monoclinic ScAu2Ag6 in #12; ML-r²SCAN; hyperbolic bandwidth 0.000 eV
B(SeO3)Cl in P-1; ML-r2SCAN+rVV10; energy separation between the two highest valence bands 0.026 eV
In2PtC2 in I4/mmm, at 300 K; ML-r²SCAN; ω at 90% κph accumulation 186 cm^-1
orthorhombic Ag8GeO6 in #31; ML-r²SCAN; r²SCAN energy gap without spin-orbit interaction 0.37 eV
monoclinic HfZrSe2S4 in #6; ML-r2SCAN+rVV10 and r2SCAN; max. energy harvesting FoM 0.10 GPa
monoclinic Ca3InSn3 in #12; ML-r2SCAN+rVV10; DOS(EF) 0.347 per eV per atom
La3LuO6 in P-6m2; ML-r²SCAN; maximum longitudinal piezoelectric modulus e 0.19 C/m²
tetragonal Ce2CrRhP2O2 in #115; ML-r²SCAN; DOS(EF) 0.68 per eV per atom
orthorhombic Li3Pt in #25; ML-r²SCAN; imaginary permittivity ε″ at 633 nm 13.5
tetragonal Re3La in #139; ML-r²SCAN; incompressibility K 149 GPa
monoclinic TlSi2 in #14; ML-r2SCAN+rVV10; mdh* 0.82 m_e
Rb2Pb2Te3 in I213; ML-r2SCAN+rVV10; average elastic wave velocity vm 1.22 km/s
tetragonal Th2IrVC in #123; ML-r²SCAN; interband part of Im ε(ω) at a photon energy of 1 eV 32.9
orthorhombic Hf2Sc6ZnB6Os8 in #25; ML-r²SCAN; interband part of Im ε(ω) at a photon energy of 2 eV 19.6
monoclinic KRh(WO4)2 in #12; ML-r²SCAN; elastic constant C12 35 GPa
Cu6Pb2Cl3F in P4mm; ML-r²SCAN; cohesive energy of the solid 3.30 eV per atom
orthorhombic Cs2CuMnS4 in #70; ML-r2SCAN+rVV10 shifted to the HSE06 gap; RI (long-wavelength limit) 2.61
orthorhombic SrYGe3 in #63; ML-r²SCAN; interband part of Im ε(ω) at a photon energy of 5 eV 7.74
hexagonal TiCuP in #189; ML-r²SCAN; spin polarization at the Fermi level -3 %
monoclinic InCo(PO4)2 in #12; ML-r2SCAN+U; estimated volumetric deformation potential of the energy gap -1.49 eV
La2SnF8 in C2/m; ML-r²SCAN; elastic constant C66 24.3 GPa
Y5N6 in P63/mcm; ML-r²SCAN; high-frequency edge of the phonon DOS 839 cm^-1
trigonal CaTi3Mg8 in #156; ML-r²SCAN; ratio of bulk modulus to shear modulus 1.44
cubic Cs2KMoF6 in #225; ML-r2SCAN+U; energy separation to the next valence band of the same spin 0.000 eV
triclinic Pb14H10ClN3S in #2; ML-r2SCAN+rVV10 shifted to the HSE06 gap; direct optical absorption coefficient α at λ = 589 nm 10.5 per μm
V6PbCO3 in P-62c; ML-r²SCAN; electronic density of states at the Fermi level N(EF) 0.471 per eV per atom
monoclinic Na2B2S7 in #15, at 300 K; ML-r²SCAN; specific-heat-weighted anharmonic phonon linewidth in percent of frequency 3.33
Pd2Si(10−11) covered by CoAl(110); ML-r2SCAN+rVV10 (remark: this method failed a lab check); W_adh (upper limit 2 × metal surface energy) 2.95 J m-2
PtMnO4 in I41md; ML-r2SCAN+U; vibrational free energy at 200 K 71.2 meV/atom
Y2HfZn6 in P6/mmm; ML-r²SCAN; LSPR quality factor −ε′/ε″ (λ = 633 nm) 0.44
HfGe5Bi5BC3O27 in R3; ML-r²SCAN; effective mass of conduction electrons within the a–b plane 1.32 m_e
tetragonal RuCd2Sb in #136; ML-r²SCAN; reflectivity for light of wavelength 650 nm 42.4 %